# ML estimates

Crystal & Symmetry & Functional & C$_{11}$ [GPa] \\
\hline
CuCdPo$_2$ & #115 & ML-r²SCAN+rVV10 & 55 \\
Sr$_7$Mg$_2$Zn$_{10}$Cu$_7$Si$_{14}$Ag$_6$ & #119 & ML-r²SCAN & 149 \\
Y5In2Se2 & Cmce & ML-r²SCAN & 113 \\
intermetallic Mg$_6$Ag$_5$Al & #65 & ML-r²SCAN & 128 \\